Surrogate-model predictions

With estimated r2SCAN+rVV10, we obtain for orthorhombic Ca2Ge (100) covered by tetragonal BaTe2 (100) a work of separation (WoS) of 1.5 J m⁻².
Calculations on P63/mmc Cd(10-10) on Cmcm TlI(111) with estimated r2SCAN+rVV10 (remark: this method failed a lab check: work of separation) yield a work of separation (WoS) of 0.39 J m⁻².
With estimated r2SCAN+rVV10, we obtain for cubic HfO2 (111) covered by hexagonal Mg (0001) (remark: this method failed a lab check: work of separation) a work of separation (WoS) of 0.57 J m⁻².
Calculations on tetragonal AgTaF6 (001) covered by rock-salt KI (100) with estimated r2SCAN+rVV10 yield a work of separation (WoS) of 0.54 J m⁻².
With estimated r2SCAN+rVV10, we obtain for tetragonal BaTiO3 (100) covered by monoclinic BiSe2 (100) a work of separation (WoS) of 0.64 J m⁻².
Calculations on hexagonal MoC (11-20) covered by tetragonal VNi3 (112) with estimated r2SCAN+rVV10 yield a work of separation (WoS) of 4.93 J m⁻².
With estimated r2SCAN+rVV10, we obtain for trigonal La2O3 (0001) covered by orthorhombic Pb3O4 (100) a work of separation (WoS) of 0.85 J m⁻².
Calculations on tetragonal CdAs2 (100) covered by hexagonal Ti2GaC (0001) with estimated r2SCAN+rVV10 (remark: this method failed a lab check: work of separation) yield a work of separation (WoS) of 3.22 J m⁻².
Calculations on hexagonal AlN (11-20) covered by hexagonal Zr (10-10) with estimated r2SCAN+rVV10 (remark: this method failed a lab check: work of separation) yield a work of separation (WoS) of 2.79 J m⁻².
With estimated r2SCAN+rVV10, we obtain for I4/mmm Gd2BiO2(001) on I-4 Cu2ZnSnS4(001) (remark: this method failed a lab check: work of separation) a work of separation (WoS) of 3.04 J m⁻².
Calculations on P63/mmc Mo2GaC(10-10) on Fd-3m LaRu2(110) with estimated r2SCAN+rVV10 yield a work of separation (WoS) of 3.14 J m⁻².
With estimated r2SCAN+rVV10, we obtain for trigonal Sm2O2Se (01-11) covered by cubic ScAs (100) (remark: this method failed a lab check: work of separation) a work of separation (WoS) of 1.05 J m⁻².
Calculations on tetragonal YSi2 (101) covered by tetragonal Ta3B2 (100) with estimated r2SCAN+rVV10 yield a work of separation (WoS) of 4.01 J m⁻².
With estimated r2SCAN+rVV10, we obtain for pyroxene-type BiGaO3 (001) covered by monoclinic Pb2O3 (100) a work of separation (WoS) of 0.67 J m⁻².
Calculations on fcc Cu (111) covered by cubic Ir (110) with estimated r2SCAN+rVV10 yield a work of separation (WoS) of 4.32 J m⁻².
With estimated r2SCAN+rVV10, we obtain for hexagonal BeO (10-10) covered by orthorhombic InGaN2 (110) [wurtzite (10-10)] a work of separation (WoS) of 0.94 J m⁻².
With estimated r2SCAN+rVV10, we obtain for P213 CoSi(100) on I4/mmm Ca4Bi2O(001) (remark: this method failed a lab check: work of separation) a work of separation (WoS) of 1.27 J m⁻².
Calculations on rhombohedral UO2F2 (0001) covered by orthorhombic PtSi (101) with estimated r2SCAN+rVV10 (remark: this method failed a lab check: work of separation) yield a work of separation (WoS) of 0.55 J m⁻².
With estimated r2SCAN+rVV10, we obtain for Pb (001) bonded to MoO2 (−101) (tugarinovite type) (remark: this method has passed no lab check, and failed one on pairs that react) an interfacial cleavage energy of 0.58 J m⁻².
With estimated r2SCAN+rVV10, we obtain for hexagonal WC (11-20) covered by tetragonal CuAl2 (211) a work of separation (WoS) of 3.61 J m⁻².
With estimated r2SCAN+rVV10, we obtain for cubic PbS (100) covered by C15 PrMg2 (110) (remark: this method failed a lab check: work of separation) a work of separation (WoS) of 1.78 J m⁻².
Calculations on fcc Ag (111) covered by orthorhombic Pd7Se4 (010) with estimated r2SCAN+rVV10 yield a work of separation (WoS) of 1.8 J m⁻².
With estimated r2SCAN+rVV10, we obtain for Pnnm CuSe2(001) on R-3m CdCl2(0001) (remark: this method failed a lab check: work of separation) a work of separation (WoS) of 0.2 J m⁻².
Calculations on bcc W (110) covered by perovskite Ti3AlC (110) with estimated r2SCAN+rVV10 yield a work of separation (WoS) of 4.57 J m⁻².
With estimated r2SCAN+rVV10, we obtain for rhombohedral BaSiF6 (11-20) covered by orthorhombic Sr2Nb2O7 (010) a work of separation (WoS) of 0.42 J m⁻².
Calculations on cubic ZnGa2O4 (111) covered by trigonal MgAl2C2 (0001) with estimated r2SCAN+rVV10 yield a work of separation (WoS) of 2.25 J m⁻².
With estimated r2SCAN+rVV10, we obtain for rhombohedral Ba2NF (01-12) covered by rhombohedral RbTmS2 (0001) a work of separation (WoS) of 1.34 J m⁻².
With estimated r2SCAN+rVV10, we obtain for F-43m CdS(110) on P-3m1 CaCd2Sb2(0001) a work of separation (WoS) of 0.64 J m⁻².
Calculations on Fe (110) bonded to PtCoO2 (01−12) (delafossite type) with estimated r2SCAN+rVV10 (remark: this method has passed no lab check, and failed one on pairs that react) yield an interfacial cleavage energy of 3.41 J m⁻².
With estimated r2SCAN+rVV10, we obtain for trigonal SrMg2Bi2 (10-11) covered by trigonal TiSe2 (0001) (remark: this method failed a lab check: work of separation) a work of separation (WoS) of 0.53 J m⁻².
Calculations on Ca (001) bonded to Y-terminated YB2 (0001) (aluminium diboride type) with estimated r2SCAN+rVV10 (remark: this method has passed no lab check, and failed one on pairs that react) yield an interfacial cleavage energy of 1.27 J m⁻².
With estimated r2SCAN+rVV10, we obtain for cubic Nb3Ge (110) covered by TaN (10-11) [P-62m] a work of separation (WoS) of 4.25 J m⁻².